# Values estimated by a neural network for possibly hypothetical materials

SrHfN2 (space group P4/nmm), Hf interstitial, under the most favorable growth conditions for the defect by ML-r²SCAN with HSE06 band edges (remark: further charges may be stable) → midgap formation energy 1.35 eV